These calculated values have been blurred a little, so none is exact

* SiO2 [P3221], Sn migration by the interstitial mechanism, α-quartz, charge +2: approximate r2SCAN (remark: The lowest form's or the saddle's largest moves, in the smaller cell and then in HSE06, add up to over 0.8 Å, so HSE06's value is less sure) migration enthalpy (along [0 0 1]) 0.19 eV
* monoclinic HfO2, Si substituting for Hf next to interstitial N: approximate HSE06 (remark: N_i can rearrange into a lower defect) energy released by the reaction Si_Hf(0) + N_i(+2) → Si_Hf–N_i(+2) 1.86 eV
* θ-Al2O3, interstitial Ga atom [+3]: approximate r2SCAN diffusion barrier (along [0 1 0]) 0.67 eV
* wurtzite AlN, Be on Al's site next to Zr on Al's site: approximate HSE06 pair binding energy at total charge -1 0.42 eV
* beta-Si3N4 [P63/m], vacant silicon site beside phosphorus replacing a silicon atom: approximate HSE06 (remark: the host may rearrange around P_Si–v_Si(+1); P_Si–v_Si can rearrange into a lower defect; v_Si can rearrange into a lower defect) binding energy (positive if they attract) (P_Si(+1) + v_Si(0) → P_Si–v_Si(+1)) 0.53 eV
* 4H-SiC [P63mc], one Al atom in place of a host Si atom paired with the Ge-on-Si substitution at nearest-neighbour distance: approximate HSE06 E_B (neutral) -0.02 eV
* HfZrO4 [Pc], complex of substitutional F on the O sublattice and N in place of one O atom, an ordered alloy: approximate HSE06 (remark: the host may rearrange around F_O–N_O(+6); F_O–N_O(+6) may not be converged; the host may rearrange around N_O(+5); N_O(+5) may not be converged) stabilization energy of the pair in F_O(+1) + N_O(+5) → F_O–N_O(+6) -0.82 eV
* β-Ga2O3, Be(i) with charge +2: approximate r2SCAN kinetic barrier to long-range diffusion (along [0 1 0]) 0.47 eV
* silicon, Al on Si's site next to interstitial Fe: approximate HSE06 energy gain upon Al_Si(-1) + Fe_i(+1) + h⁺ → Al_Si–Fe_i(+1) 1.53 eV